Values estimated by a neural network for known or invented materials (not calculations).

When CaGa2O4 (calcium gallium oxide) (P21212, No. 18) is calculated with ML-r2SCAN, quasi-harmonic to first order, the average linear CTE at 300 K (r2SCAN) is 8.5 10⁻⁶/K.